Approximate values: calculated results with some random noise added.

Here the ΔE_c (In0.5Al0.0625Ga0.4375As relative to InP) for the InP/In0.5Al0.0625Ga0.4375As heterojunction, pseudomorphic on InP(001) is given by approximate HSE06 + SOC as about -0.12 eV.
Based on approximate HSE06 + SOC, the ΔE_c (Al0.1875Ga0.8125Sb relative to GaAs0.4375Sb0.5625) for the GaAsSb (Sb content 56.25%)/AlGaSb (Al content 18.75%) heterojunction, pseudomorphic on InAs0.5P0.5(001) is estimated at 0.6 eV.
Within the approximate dielectric-dependent hybrid + SOC approximation, the ΔE_c (La0.5Bi0.5InO3 relative to LaAl0.25Y0.75O3) for the LaAl0.25Y0.75O3/La0.5Bi0.5InO3 heterojunction, pseudomorphic on La0.5Bi0.5InO3(001) (remark: this method failed a lab check: barrier for electrons) takes the value about -2.26 eV.
For reference, the approximate dielectric-dependent hybrid + SOC ΔE_c (Y0.5Bi0.5Al0.25Sc0.75O3 relative to KTa0.75Nb0.25O3) for the KTa0.75Nb0.25O3/Y0.5Bi0.5Al0.25Sc0.75O3 heterojunction, pseudomorphic on Y0.5Bi0.5Al0.25Sc0.75O3(001) (remark: this method failed a lab check: barrier for electrons) is 1.8 eV.
The ΔE_c (SrZr0.5Ti0.5O3 relative to SrHfO3) obtained with approximate dielectric-dependent hybrid + SOC for the SrHfO3/SrZr0.5Ti0.5O3 heterojunction, pseudomorphic on SrHfO3(001) (remark: this method failed a lab check: barrier for electrons) is about -1.79 eV.
This section concerns β-AlGaO3/β-Ga2O3 on β-Al1.5In0.25Ga0.25O3(010), whose ΔE_c (β-Ga2O3 relative to β-AlGaO3) in approximate dielectric-dependent hybrid + SOC is -1.14 eV.
For the ΔE_c (In0.1875Al0.5Ga0.3125N relative to GaN) for the GaN/In0.1875Al0.5Ga0.3125N heterojunction, pseudomorphic on GaN(0001), the approximate HSE06 + SOC value is 0.07 eV.
Note on the SiGe (Ge content 53.125%)/SiGe (Ge content 25%) heterojunction, pseudomorphic on Si0.75Ge0.25(001): ΔE_c (Si0.75Ge0.25 relative to Si0.46875Ge0.53125) with approximate HSE06 + SOC is about -0.3 eV.
For reference, the approximate HSE06 + SOC ΔE_c (Al0.9375Ga0.0625As relative to Al0.9375Ga0.0625P) for the AlGaP (Al content 93.75%)/AlGaAs (Al content 93.75%) heterojunction, pseudomorphic on In0.3125Al0.6875P(001) is about 0.37 eV.
Note on the In0.0625Al0.125Ga0.8125N/AlN heterojunction, pseudomorphic on GaN(0001): ΔE_c (AlN relative to In0.0625Al0.125Ga0.8125N) with approximate HSE06 + SOC is 1.16 eV.
Next is the InAsP (P content 37.5%)/InAlAs (In content 81.25%) heterojunction, pseudomorphic on InAs0.625P0.375(110), where approximate HSE06 + SOC puts the ΔE_c (In0.8125Al0.1875As relative to InAs0.625P0.375) at about 0.16 eV.
Note on BaHf0.5Ti0.5O3/La0.5Y0.5ScO3 on BaHf0.5Ti0.5O3(001) (remark: this method failed a lab check: barrier for electrons): ΔE_c (La0.5Y0.5ScO3 relative to BaHf0.5Ti0.5O3) with approximate dielectric-dependent hybrid + SOC is 2.0 eV.
The approximate dielectric-dependent hybrid + SOC number for the ΔE_c (BaHf0.75Ti0.25O3 relative to PbZr0.25Sn0.75O3) of the PbZr0.25Sn0.75O3/BaHf0.75Ti0.25O3 heterojunction, pseudomorphic on BaHf0.75Ti0.25O3(001) (remark: this method failed a lab check: barrier for electrons) is 0.18 eV.
As for the GaAsSb (Sb content 12.5%)/Ge heterojunction, pseudomorphic on GaAs(110) (remark: this method failed a lab check: barrier for electrons), the ΔE_c (Ge relative to GaAs0.875Sb0.125) with approximate HSE06 + SOC comes out at 0.10 eV.
For the AlSb/In0.5Ga0.5As0.5Sb0.5 heterojunction, pseudomorphic on InAs(001), the ΔE_c (In0.5Ga0.5As0.5Sb0.5 relative to AlSb) expected from approximate HSE06 + SOC is about -0.86 eV.
Checked the approximate dielectric-dependent hybrid + SOC ΔE_c (KNbO3 relative to PbZr0.25Ti0.75O3) for the PbZr0.25Ti0.75O3/KNbO3 heterojunction, pseudomorphic on GdScO3(001) (remark: this method failed a lab check: barrier for electrons) and got -0.5 eV.
The ΔE_c (ZnO relative to Mg0.125Zn0.875O) that approximate HSE06 + SOC assigns to the MgZnO (Mg content 12.5%)/ZnO heterojunction, pseudomorphic on GaN(10−10) is about -0.11 eV.
Within approximate HSE06 + SOC, the ΔE_c (In0.125Al0.125Ga0.75N relative to GaN) for the GaN/In0.125Al0.125Ga0.75N heterojunction, pseudomorphic on GaN(0001) comes to about -0.2 eV.
